Machine-learning estimates, not calculations

| formula | space group | case | functional | result |
|---|---|---|---|---|
| alpha-quartz GeO₂ | - | pair made of a substitutional fluorine impurity at the oxygen site and an interstitial lithium atom | estimated HSE06 | binding energy for neutral defects (positive if bound) 3.11 eV |
| monoclinic InGaZnO₄ | P2/m | pair made of a substitutional arsenic impurity at the zinc site and a substitutional cadmium impurity at the zinc site, ordered alloy structure | ML-predicted HSE06 | binding energy for (As_Zn–Cd_Zn) (q = +3) formed from As_Zn (q = +3) + Cd_Zn (q = 0) (positive if bound) 0.12 eV |